Machine-learning estimates, not calculations

crystal, method, remark, result
I41md TaAs(001) on Cmcm TiSi2(010), estimated r2SCAN+rVV10, -, interface separation energy 4.25 J m⁻²
ZrGe(001) [Pnma]/NbB(111) [Cmcm] interface, estimated r2SCAN+rVV10, -, interface separation energy 3.13 J m⁻²
FeRh(110) [Pm3̄m]/TiAl₃(001) [I4/mmm] interface, estimated r2SCAN+rVV10, -, interface separation energy 3.69 J m⁻²
Sn(100) bonded to O-terminated PdCoO₂(0001), estimated r2SCAN+rVV10, "this method has passed no lab check, and failed one on pairs that react", work of interfacial separation per unit area 2.57 J m⁻²